Predictions of a model fitted to DFT

## C4H8CdF4MoN2O4 (P3221)
ML-r2SCAN+rVV10 results
θD: 303 K

## Mg2AgZnO (P21/m)
ML-r2SCAN meta-GGA results
hyperbolic window width: 0.596 eV